Properties predicted by machine learning for possibly hypothetical materials (not first-principles results):

We ran ML-DFT-r2SCAN on Mg5Ge6 in P-1 and found that its smallest principal value of unscreened ħω_p is 2.97 eV.
We ran ML-r2SCAN+U on CuCoN2O7 in No. 1 and found that its transverse acoustic velocity is 2.60 km s⁻¹.
We ran ML-r2SCAN+U on NaMn2VTeF13 in No. 12 (evaluated at temperature T = 300 K) and found that its lattice thermal conductivity (kL) is 1.25 W/m·K.
When Ba8Ag2Si in Cm is calculated with ML-DFT-r2SCAN, the ρ0λ along the best axis is 66.5 ×10⁻¹⁶ Ω m².
We ran ML-r2SCAN+U on MgNi3O7 in R-3 and found that its band gap pressure coefficient is -4 meV/GPa.
We ran ML-r2SCAN+U on DyGdO3 in No. 62 and found that its phonon free energy at 200 K is 36.7 meV atom⁻¹.
We ran ML-r2SCAN+U on Ba3Mn2HfO9 in No. 194 and found that its bulk modulus under hydrostatic loading is 147 GPa.
We ran ML-DFT-r2SCAN on AgSb6Ga2 in No. 71 and found that its unscreened Drude plasma energy is 3.90 eV.
When Nb3Cr2Ru in P4/mmm is calculated with ML-DFT-r2SCAN, the spin polarisation at the Fermi level is -43 %.
When Mo3ZnTe in No. 221 is calculated with ML-DFT-r2SCAN, the volume per atom is 17.3 Å³ per atom.
We ran ML-r2SCAN+rVV10 on Pt(111) on PbWO4(101) (scheelite structure) (remark: this method failed a lab check) and found that its wetting angle θ is 130 deg.
We ran ML-DFT-r2SCAN on Cu3Zn2Ga in No. 13 and found that its ε2 at 1.25 eV excluding the intraband (Drude) term is 9.0.